- Y2Ni2Si in P42/mnm: ML-r²SCAN electron-phonon resistivity at 300 K 59 uOhm cm
- amorphous Ga8Ge3As2S87: ML-r²SCAN+D3 (remark: a learned potential made the glass) formation energy per atom -0.08 eV atom⁻¹
- CaZrO3/YScO3 heterojunction, strained to KTaO3 (001): an ML model of a dielectric-dependent hybrid+SOC (remark: this method failed a lab check) valence band lineup (CaZrO3 measured from YScO3) -0.60 eV
- Zn2Sn2As3P in C2, aluminum substitutional on tin (AlSn): ML-r²SCAN+rVV10 with HSE06 band edges (remark: further charges may be stable) E(−1/0) - E_VBM 0.01 eV